Estimated by a model fitted to DFT

estimated HSE06 gives Sn on Ge's site next to interstitial O in zinc-blende SiGe [F-43m] (an ordered alloy) a binding energy for Sn_Ge(0) + O_i(0) → Sn_Ge–O_i(0) of 0.02 eV.
ML-estimated HSE06 predicts that the Se_P substitutional defect as a nearest neighbour of interstitial Cl in zinc-blende InP (remark: shallow levels aren't counted) has an energy of the +2/0 transition above the valence band top of 0.47 eV.
ML-predicted r2SCAN gives interstitial Br atoms with charge +3 in SnO2 (rutile) a hopping barrier for long-range diffusion of 1.14 eV.
estimated HSE06 predicts that a complex of a vacancy left by a missing O atom and one Ni atom in an interstitial position at nearest-neighbour separation in anatase TiO2 (remark: shallow levels aren't counted) has a E(+3/+2) − E_VBM of 2.9 eV.
ML-predicted HSE06 gives the Mg_Ga-Mn_i complex in wurtzite GaN (remark: shallow levels aren't counted) a +1/0 charge-state transition energy above the VBM of 2.21 eV.
surrogate HSE06 gives carbon on the oxygen site next to substitutional phosphorus on the magnesium sublattice in rock-salt MgO (remark: shallow levels aren't counted) a transition level above valence band (-1/-3) of 6.41 eV.
surrogate r2SCAN gives S on interstitial sites with charge +2 in AlAs [F-43m] (zinc-blende) an energy barrier for diffusion (excluding formation) of 1.33 eV.
surrogate r2SCAN gives titanium migration by the interstitial mechanism in ZnO [P63mc] (wurtzite, charge +4) a rate-limiting migration barrier of 1.47 eV.
ML-predicted HSE06 predicts that the nearest-neighbour configuration of an interstitial K atom and Li substituting for Al in wurtzite AlN [P63mc] has a binding energy (positive if they attract) (Li_Al(-1) + K_i(+1) → Li_Al–K_i(0)) of 1.4 eV.
ML-estimated HSE06 predicts that the first-neighbour pair formed by Cu at a site normally held by Si and Cl occupying one C site in 4H-SiC has a E_B (neutral) of 6.72 eV.
ML-predicted r2SCAN predicts that W(Y) diffusing via V(Y) in the -2 charge state in Y2O3 [Ia-3] (bixbyite) has a migration barrier of 3.14 eV.
ML-predicted HSE06 gives Cd on Hf's site next to Ge on Hf's site in HfZrO4 [Pc] (an ordered alloy) (remark: shallow levels aren't counted) a position of the -1/-2 level above the VBM of 1.24 eV.
surrogate r2SCAN predicts that substitutional Lu on the Si sublattice diffusing with a Si vacancy in CoSi2 [Fm-3m] (fluorite-type) has a long-range migration barrier of 2.35 eV.
surrogate r2SCAN predicts that the -1 state of the Cu_C-V_C pair in diamond has a kinetic barrier to long-range diffusion of 8.24 eV.
ML-predicted HSE06 gives a complex of a single As atom replacing O and an interstitial K atom at nearest-neighbour separation in wurtzite BeO [P63mc] a binding energy of the neutral pair of 6.37 eV.
ML-predicted HSE06 gives an extra, interstitial Li atom beside a F interstitial in alpha-Al2O3 [R-3c] a binding energy of the complex formed via F_i(-1) + Li_i(-1) → F_i–Li_i(-2) of 0.22 eV.
estimated HSE06 predicts that Re at a site normally held by Mo with one Ti atom in place of a host Mo atom as its nearest neighbour in molybdenite (MoS2) [P63/mmc] has a binding energy of the -1 complex of 0.84 eV.
surrogate HSE06 predicts that the nearest-neighbour configuration of a single N atom replacing O and N at an interstitial site in monoclinic HfO2 [P21/c] has a stabilization energy of the pair in N_O(-1) + N_i(+1) → N_O–N_i(0) of 1.54 eV.
ML-estimated HSE06 predicts that an extra, interstitial Ni atom beside O substituting for Si in silicon (remark: shallow levels aren't counted) has a thermodynamic charge transition level (+2/+1) from the valence band of 0.08 eV.
ML-predicted HSE06 gives Ga on Ge's site next to S on O's site in rutile GeO2 (remark: shallow levels aren't counted) a transition level above valence band (0/-1) of 1.38 eV.
ML-estimated HSE06 gives the As_Zr-Y_Si pair in ZrSiO4 [I41/amd] (remark: shallow levels aren't counted) a position of the +1/0 level above the VBM of 0.84 eV.
ML-r2SCAN gives the +1 state of the Pd interstitial in ZrO2 [P21/c] (monoclinic) a migration barrier of 2.72 eV.
ML-predicted HSE06 predicts that the nearest-neighbour pair of a single Al atom replacing In and Al on the Ga sublattice in crystalline InGaZnO4, with Ga and Zn ordered in rows has a binding energy with the Fermi level at mid-gap of 0 eV.
ML-predicted HSE06 gives He interstitial with charge +2 in bixbyite In2O3 a rate-limiting migration barrier of 1.2 eV.
ML-HSE06 predicts that the 1NN complex of a vacancy on the In sublattice with substitutional Li on the Ga site in CuAu-I ordered InGaAs2 [P-4m2] (an ordered alloy) (remark: shallow levels aren't counted) has a transition level above valence band (+1/0) of 0 eV.
ML-predicted r2SCAN predicts that vacancy-mediated tin diffusion in GaSb [F-43m] (zinc-blende, on Ga's site, paired with a vacancy of Ga, charge -1) has a migration enthalpy of 1.7 eV.
ML-predicted HSE06 gives I occupying one O site and As at a site normally held by Ga on neighbouring sites in monoclinic Ga2O3 a binding energy of the complex formed via As_Ga(+2) + I_O(+1) → As_Ga–I_O(+3) of -0.85 eV.
surrogate HSE06 gives the Sc_Hf-Y_Hf pair in hafnon, HfSiO4 an energy lowering upon pairing, Sc_Hf(0) + Y_Hf(0) → Sc_Hf–Y_Hf(0) of 0.37 eV.
surrogate HSE06 predicts that a complex of N in place of one O atom and an extra, interstitial Fe atom in A-La2O3 (remark: shallow levels aren't counted) has a E_C − ε(+2/+1) of 3.36 eV.
estimated HSE06 predicts that migration of interstitial antimony in WSe2 [P63/mmc] (bulk 2H, charge +1) has a kinetic barrier to long-range diffusion of 1.13 eV.
ML-predicted HSE06 predicts that a complex of an extra, interstitial Cu atom and a Li atom at an interstitial site in α-quartz SiO2 (remark: shallow levels aren't counted) has a +3/+2 ionization level above the VBM of 0.89 eV.
surrogate HSE06 predicts that a complex of one Ge atom in place of a host La atom and a single Sc atom replacing La at nearest-neighbour separation in rhombohedral LaAlO3 (remark: shallow levels aren't counted) has a transition level for +2/+1 relative to the VBM of 0.23 eV.